Surrogate-model predictions

Ge, diffusion of Ge-site Sn via Ge vacancies, q = +2 by ML-r2SCAN => migration barrier 1.39 eV
zinc telluride ZnTe, Cr_i diffusion, q = +2 by ML-predicted r2SCAN => migration barrier 0.68 eV